# Surrogate-model predictions for real and hypothetical materials (not calculations)

Formula, Symmetry, Case, Theory, Remark, Result
Ga37Se63 glass (at.%), -, -, ML-r2SCAN+D3, a learned potential made the glass, energy of formation -0.56 eV/atom
"Bi2O3–La2O3 glass (51 mol% Bi2O3, 49 mol% La2O3)", -, -, ML-DFT (r2SCAN), a learned potential made the glass, static dielectric constant 22.7
"LaCo5/Si(100) contact, with As segregated at the interface", -, -, ML-r2SCAN with HSE06 band edges, this method failed a lab check, E_c − E_F at the interface 0.35 eV
Ba20Ge15S65 glass (at.%), -, -, ML-r2SCAN+rVV10, a learned potential made the glass, Young's modulus 23.4 GPa
Sc2Mo3O12, Pbcn, Zr on Sc's site, ML-DD-RSH-CAM, further charges may be stable, charge-state transition level (1+/0) referenced to the VBM 5.67 eV
Fm-3m Cu(110) on Pnma GeS(100), -, -, ML-r2SCAN+rVV10, this method failed a lab check, separation work 1.40 J/m^2
Gd5Sb4, #87, -, ML-DFT (r2SCAN), -, plasma frequency 2.07 eV
Pm-3m FeNi3(111) on F-43m AlP(110), -, -, ML-r2SCAN+rVV10 with HSE06 band edges, this method failed a lab check, E_c − E_F at the interface 0.58 eV